Task: estimate the ML-hybrid DFT (HSE06) result for the fluorine interstitial in elemental silicon [Fd-3m] (remark: further charges may be stable).
Answer: transition level above valence band (+1/0) 0.67 eV

Q: What does ML-DFT (r2SCAN) give for AlNaRb2O3 [P-1]?
A: The electronic permittivity is 2.70.

Task: estimate the ML-r2SCAN+rVV10 result for GeSeS [P21/c].
Answer: static dielectric constant 7.6

Task: estimate the ML-PBEsol+U result for Rb8I5Br3 [R-3m] (remark: without LO-TO splitting).
Answer: highest zone-center phonon frequency 119 cm-1

Task: estimate the ML-r2SCAN+rVV10 result for amorphous Si0.67La0.25Ca0.08O1.31N0.33 (remark: a learned potential made the glass).
Answer: formation energy -2.83 eV/atom

Task: estimate the ML-hybrid DFT (HSE06) result for a ruthenium-on-lanthanum substitution in LaPS4 [I41/acd] (remark: further charges may be stable).
Answer: transition level above valence band (+1/0) 0.70 eV

Task: estimate the ML-hybrid DFT (HSE06) result for H3C3NO [Cm].
Answer: estimated band gap 3.90 eV

Q: What does ML-hybrid DFT (HSE06) give for Y3Ba2Te6 [C2/m]?
A: The estimated band gap is 0.00 eV.

Task: estimate the ML model of the study of a defect (r2SCAN, against HSE06's band edges) result for a strontium-on-silver substitution in Ag3Na3P2 [R-3m] (remark: further charges may be stable).
Answer: defect's formation energy in mid-gap, under the growth that favours it 2.21 eV

Q: What does ML-r2SCAN+rVV10 with HSE06 band edges give for an orthorhombic TiGe2(010) contact on hexagonal CdS(11-20) (remark: this method failed a lab check)?
A: The electron barrier is 0.15 eV.

Q: What does ML-r2SCAN+rVV10 with HSE06 band edges give for the Rh(111)/single-layer ZrS2 contact (remark: this method failed a lab check)?
A: The electron barrier is 0.64 eV.

Q: What does ML-DFT (r2SCAN) give for HgKP3O9 [P212121] (remark: without LO-TO splitting)?
A: The highest zone-center phonon frequency is 1315 cm-1.

Q: What does ML-r2SCAN+U give for Zn2BeO3 [C2/c] (remark: without LO-TO splitting)?
A: The highest zone-center phonon frequency is 834 cm-1.

Q: What does ML-DFT (r2SCAN) give for Y2Ca2Ge2O [I4/mmm]?
A: The formation energy is -1.61 eV/atom.

Q: What does ML-r2SCAN with hybrid band edges give for amorphous Ho0.8Ta0.2O1.7 on GaN (remark: a learned potential made the glass; this method failed a lab check; 4f levels left out)?
A: The electron barrier is 1.59 eV.

Q: What does ML-r2SCAN+rVV10 give for bcc Li(110) on orthorhombic Ti9Se2(010) (remark: this method failed a lab check)?
A: The work of separation is 1.45 J/m².